A fitted model's guesses for materials that may not exist

Hg₀.₂₅Zn₀.₆₂₅Mg₀.₁₂₅Se/GaAs₀.₅Sb₀.₅ heterojunction, (001) orientation, at the in-plane lattice constant of GaAs by ML-HSE06 + SOC (remark: this method failed a lab check) → electron barrier from Hg₀.₂₅Zn₀.₆₂₅Mg₀.₁₂₅Se into GaAs₀.₅Sb₀.₅ 0.54 eV
Si₀.₉₃₇₅Ge₀.₀₆₂₅/Zn₀.₆₂₅Cd₀.₃₇₅S heterojunction, (001) orientation, at the in-plane lattice constant of Si₀.₅Ge₀.₅ by ML-HSE06 + SOC (remark: this method failed a lab check) → electron barrier from Si₀.₉₃₇₅Ge₀.₀₆₂₅ into Zn₀.₆₂₅Cd₀.₃₇₅S 0.24 eV
GaAs0.125Sb0.875/Al0.4375Ga0.5625As on GaAs0.3125Sb0.6875(001) by ML-HSE06 + SOC (remark: this method failed a lab check) → electron barrier from GaAs₀.₁₂₅Sb₀.₈₇₅ into Al₀.₄₃₇₅Ga₀.₅₆₂₅As -0.15 eV
GaSb/Al₀.₂₅Ga₀.₇₅As₀.₁₂₅Sb₀.₈₇₅ heterojunction, (001) orientation, at the in-plane lattice constant of In₀.₆₂₅Al₀.₃₇₅As by ML-HSE06 + SOC (remark: this method failed a lab check) → electron barrier from GaSb into Al₀.₂₅Ga₀.₇₅As₀.₁₂₅Sb₀.₈₇₅ 0.05 eV
In0.25Al0.75As0.625P0.375/In0.5625Al0.4375As0.125P0.875 on In0.875Ga0.125P(110) by ML-HSE06 + SOC (remark: this method failed a lab check) → electron barrier from In₀.₂₅Al₀.₇₅As₀.₆₂₅P₀.₃₇₅ into In₀.₅₆₂₅Al₀.₄₃₇₅As₀.₁₂₅P₀.₈₇₅ -0.02 eV
In₀.₈₇₅Ga₀.₁₂₅As/GaAs₀.₀₆₂₅Sb₀.₉₃₇₅ heterojunction, (001) orientation, at the in-plane lattice constant of InP by ML-HSE06 + SOC (remark: this method failed a lab check) → electron barrier from In₀.₈₇₅Ga₀.₁₂₅As into GaAs₀.₀₆₂₅Sb₀.₉₃₇₅ 0.98 eV
In₀.₂₅Al₀.₁₈₇₅Ga₀.₅₆₂₅As/Al₀.₁₈₇₅Ga₀.₈₁₂₅P heterojunction, (001) orientation, at the in-plane lattice constant of GaAs by ML-HSE06 + SOC (remark: this method failed a lab check) → electron barrier from In₀.₂₅Al₀.₁₈₇₅Ga₀.₅₆₂₅As into Al₀.₁₈₇₅Ga₀.₈₁₂₅P 0.02 eV
In₀.₁₂₅Al₀.₄₃₇₅Ga₀.₄₃₇₅Sb/In₀.₄₃₇₅Al₀.₅₆₂₅P₀.₁₈₇₅Sb₀.₈₁₂₅ heterojunction, (110) orientation, at the in-plane lattice constant of GaSb by ML-HSE06 + SOC (remark: this method failed a lab check) → electron barrier from In₀.₁₂₅Al₀.₄₃₇₅Ga₀.₄₃₇₅Sb into In₀.₄₃₇₅Al₀.₅₆₂₅P₀.₁₈₇₅Sb₀.₈₁₂₅ -0.02 eV
InAs/In₀.₀₆₂₅Ga₀.₉₃₇₅Sb heterojunction, (001) orientation, at the in-plane lattice constant of CdTe by ML-HSE06 + SOC (remark: this method failed a lab check) → electron barrier from InAs into In₀.₀₆₂₅Ga₀.₉₃₇₅Sb 0.65 eV
Cd₀.₆₈₇₅Mg₀.₃₁₂₅Se/CdS₀.₃₇₅Se₀.₆₂₅ heterojunction, (001) orientation, at the in-plane lattice constant of Zn₀.₁₂₅Cd₀.₈₇₅Se by ML-HSE06 + SOC (remark: this method failed a lab check) → electron barrier from Cd₀.₆₈₇₅Mg₀.₃₁₂₅Se into CdS₀.₃₇₅Se₀.₆₂₅ -0.31 eV
Al₀.₈₁₂₅Ga₀.₁₈₇₅Sb/Al₀.₀₆₂₅Ga₀.₉₃₇₅Sb heterojunction, (110) orientation, at the in-plane lattice constant of Zn₀.₅₆₂₅Cd₀.₄₃₇₅Te by ML-HSE06 + SOC (remark: this method failed a lab check) → electron barrier from Al₀.₈₁₂₅Ga₀.₁₈₇₅Sb into Al₀.₀₆₂₅Ga₀.₉₃₇₅Sb -0.65 eV
Hg₀.₄₃₇₅Zn₀.₅₆₂₅Te/Zn₀.₅Mg₀.₅Te heterojunction, (110) orientation, at the in-plane lattice constant of MgTe by ML-HSE06 + SOC (remark: this method failed a lab check) → electron barrier from Hg₀.₄₃₇₅Zn₀.₅₆₂₅Te into Zn₀.₅Mg₀.₅Te 1.00 eV